Estimates from a network trained on simulations for materials that may not exist (not first-principles results):

| Crystal | Space group | Method | Estimated bandgap energy [eV] |
|---|---|---|---|
| Sc6CO5 | C2/m | ML-HSE06 | 0.00 |